These calculated values have been blurred a little, so none is exact

| compound | space group | system | method | double acceptor level (−/2−) below Ec [eV] |
|---|---|---|---|---|
| monoclinic HfO2 | P21/c | C on O's site next to Ta on Hf's site | approximate DFT-HSE06 | -0.36 |